| Compound | Symmetry | Case | Method | Result |
|---|---|---|---|---|
| CaRu4B4 | #142 | diffusion of interstitial ruthenium, path: the easiest | ML-r²SCAN on a learned potential's paths | activation barrier for hopping 0.70 eV |
| titanium nitride (001)/Sr-terminated strontium stannate (010) (orthorhombic perovskite structure) | - | - | ML-r²SCAN+rVV10 with HSE06 band edges | n-type Schottky barrier -0.36 eV |